Approximate values from a learned model for known or invented materials:

When NaSrP3O9 (P-1) is calculated with ML-r²SCAN, the elastic modulus c13 is 32 GPa.
We ran ML-r²SCAN on orthorhombic MnPd3Zn2 (Cmmm, #65) and found that its elastic modulus c13 is 133 GPa.
We ran ML-r²SCAN on orthorhombic Sc2W3Ni2 (Cmmm, #65) and found that its elastic modulus c13 is 124 GPa.
We ran ML-r2SCAN+rVV10 and r2SCAN on NaCuMgTe2 (P2/m) and found that its elastic modulus c13 is 20 GPa.
We ran ML-r²SCAN on tetragonal Mg3Pt4In (P4/mmm, #123) and found that its elastic modulus c13 is 119 GPa.
We ran ML-r2SCAN+rVV10 and r2SCAN on monoclinic CsSe3 (C2, #5) and found that its elastic modulus c13 is 9 GPa.
When hexagonal CaInAsO (P63mc, #186) is calculated with ML-r²SCAN, the elastic modulus c13 is 35 GPa.
We ran ML-r²SCAN on Pu3TiGa12Rh7 (I4/mmm) and found that its elastic modulus c13 is 93 GPa.